compound & symmetry & method & estimated band gap [eV] \\
\hline
PtIn15As16 & Pbcm, No. 57 & ML-hybrid DFT (HSE06) & 0.00 \\
RhGeSe & P21, No. 4 & ML-hybrid DFT (HSE06) & 0.84 \\
HfMo2O8 & R-3m & ML-DD-r²SCANH with spin-orbit coupling & 5.99 \\
EuNiB3O7 & Cmme, No. 67 & ML-hybrid DFT (HSE06) & 2.23 \\